bromine trifluoride (P2$_{1}$/c) / ML-DFT (r2SCAN) / magnetic moment: 0.000 μB per atom